orthorhombic Rb2YNb5Se10O5 (space group Cmmm) was studied in ML-DFT-r2SCAN, where its E_form equals -1.78 eV atom⁻¹.
The (111) surface of Rb2KAsBr6 (space group Fm-3m) was studied in ML-r2SCAN+rVV10, where its surface energy γ equals 0.20 J/m^2.
an orthorhombic ordered CaOI0.5Cl0.5(100) slab (space group Pmma) was studied in ML-r2SCAN+rVV10, where its IP equals 6.13 eV.
Within ML-r2SCAN with HSE06 band edges, a film of CoSi on AlGaN2(0001) (remark: this method failed a lab check) is found to have an electron barrier height of 1.66 eV.
Within ML-DFT-HSE06, tetragonal LaSb3O4Te2 (space group P4mm) is found to have a predicted energy gap of 0.25 eV.
Within ML-r2SCAN and r2SCAN+rVV10, AgGaTeS (space group Cc) is found to have an ε(0) of 10.8.
Pd incorporated on the S sublattice in tetragonal SiS2 (space group I-42d) (in the growth regime where the defect forms most readily) was studied in ML-r2SCAN with HSE06 band edges (remark: further charges may be stable), where its formation energy with the Fermi level at midgap equals 1.90 eV.
a trigonal ZrTe2(0001)/orthorhombic Bi2TeO6(010) stack was studied in ML-r2SCAN+rVV10 (remark: this method failed a lab check), where its ideal work of separation (W_sep) equals 0.33 J/m^2.